Estimates, from a fitted model

# ML-estimated Debye temperature θ_D [K]; ML-estimated average volume per atom [Å³]; ML-estimated room-temperature thermal conductivity [W m⁻¹ K⁻¹]; ML-estimated rigidity [gigapascals]
Ba₀.₈Eu₀.₂Pb₃: 130 32.4 9.8 16.7
Mo₅PdTa: 350 15.77 15.2 97
Mg2O5: 720 10.05 8.3 70
W3Ni: 360 14.52 21.9 129
TaH₆ON₃: 320 9.23 2.02 16.1
Pt₃Ga₇: 300 16.63 27.7 54
Sr₂CuTe₀.₆₆W₀.₃₄O₆: 400 12.48 2.26 57
P6/mmm Ho₀.₆₂Mo₀.₃₈B₂: 710 10.63 17.3 183